Learned estimates of DFT results for real and hypothetical materials.

[ML-r²SCAN+U] Cu5O9Pt4 (I-42m): ΔE to next VB (same spin) = 0.02 eV
[ML-r²SCAN] BaCu2O5V (P2_12_12_1): maximum local spin magnetic moment μ_spin within a sphere = 0.6 μB
[ML-r²SCAN] MnRh3Sr2 (Fmmm): density of states at the Fermi level = 0.67 per eV per atom
[ML-r²SCAN] thorium tetraboride (P4/mbm): net magnetic moment μ = 0.00 μB per atom
[ML-r²SCAN+rVV10] Sb3Ti4 (Im-3m): vibrational free energy at 298 K = -23 meV/atom
[ML-r²SCAN] CoFe5Ta2 (Pn-3m): maximum local moment m_max = 2.5 μB
[ML-r²SCAN+rVV10] PtP2O6 (P21/m): T_Debye = 292 K
[ML-r²SCAN+rVV10] melt-quenched amorphous Ti–Al–O–N (23.1 at.% Ti, 13.6 at.% Al, 57 at.% O and 6.3 at.% N) (remark: a learned potential made the glass): avg. bond length = 1.91 angstrom
[ML-r²SCAN+U+rVV10] tantalum oxytrifluoride (P-1): 33 component of the elastic stiffness tensor in Voigt notation = 93 GPa
[ML-r²SCAN] Fe2InMn3Ti6Zr5 (Amm2): longitudinal sound velocity = 5.1 km s⁻¹
[ML-r²SCAN] Mg5Mn4Pd18Pt9 (F-43m): density of states at the Fermi level = 0.7 per eV per atom
[ML-r²SCAN] Mg7As9O24 (P2): E-modulus = 98 GPa